Estimated by a model fitted to DFT

rock-salt CdO (100) covered by cubic SrTe (100) by estimated r2SCAN+rVV10 -> work of interfacial separation 0.76 J m⁻²
cubic Mg3NF3 (100) covered by tetragonal BaCu2O2 (001) by estimated r2SCAN+rVV10 -> work of interfacial separation 1.64 J m⁻²
rhombohedral Zr3O (10-11) covered by orthorhombic Pd3Te2 (010) by estimated r2SCAN+rVV10 -> work of interfacial separation 3.38 J m⁻²
Im-3m Na(110) on Pm-3m VTc(111) by estimated r2SCAN+rVV10 -> work of interfacial separation 1.45 J m⁻²